Surrogate-model predictions

| crystal | theory | remark | ideal work of separation [J m-2] |
|---|---|---|---|
| ThNi2(10-11)/TlErS2(0001) | ML-predicted r²SCAN+rVV10 | this method failed a lab check: work of separation | 1.2 |
| Na(110)–rutile-structured SnO2(110) interface | ML-predicted r²SCAN+rVV10 | this method failed a lab check: a work of adhesion's change between two substrates | 1.9 |
| Zr2Si(001)/PbBr2(100) | ML-predicted r²SCAN+rVV10 | this method failed a lab check: work of separation | 2.1 |
| Mo5Si3(110)/AcH2(110) | ML-predicted r²SCAN+rVV10 | - | 1.6 |
| Im-3m Nb(110) on Fm-3m Co2MnGa(110) | ML-predicted r²SCAN+rVV10 | - | 4.6 |
| R-3m Pt3Te4(0001) on Fm-3m Cu(110) | ML-predicted r²SCAN+rVV10 | - | 1.6 |
| Cr2AlC(0001)/InSiTe3(0001) | ML-predicted r²SCAN+rVV10 | this method failed a lab check: work of separation | 2.3 |
| Ir(100)/BeO(10-10) | ML-predicted r²SCAN+rVV10 | this method failed a lab check: work of separation | 1.5 |